Estimates for ideal, clean interfaces

Calculations on Ibam V6Si5(010) on P4/mmm MnPt(110) with surrogate r2SCAN+rVV10 yield a work of separation per unit area of 3.74 J/m².